Approximate values from a learned model for real and hypothetical materials (not first-principles results).

Formula  Method  Remark  Result
β-Al0.75In0.25GaO3/β-Y2O3 on β-Al0.5Ga1.5O3(−201)  an ML model of a dielectric-dependent hybrid + spin-orbit coupling  this method failed a lab check  valence band offset E_v(β-Al0.75In0.25GaO3) − E_v(β-Y2O3) -0.04 eV
SrZrO3/BiLuO3, (001) orientation, at the in-plane lattice constant of CaSnO3  an ML model of a dielectric-dependent hybrid + spin-orbit coupling  this method failed a lab check  valence band offset E_v(SrZrO3) − E_v(BiLuO3) -1.55 eV
BaTi0.75Ge0.25O3/KTa0.5Sb0.5O3, (001) orientation, at the in-plane lattice constant of LaInO3  an ML model of a dielectric-dependent hybrid + spin-orbit coupling  this method failed a lab check  valence band offset E_v(BaTi0.75Ge0.25O3) − E_v(KTa0.5Sb0.5O3) 0.50 eV
β-Al0.5In0.25Ga1.25O3/β-AlIn0.25Ga0.75O3, (010) orientation, at the in-plane lattice constant of β-Ga2O3  an ML model of a dielectric-dependent hybrid + spin-orbit coupling  this method failed a lab check  valence band offset E_v(β-Al0.5In0.25Ga1.25O3) − E_v(β-AlIn0.25Ga0.75O3) 0.18 eV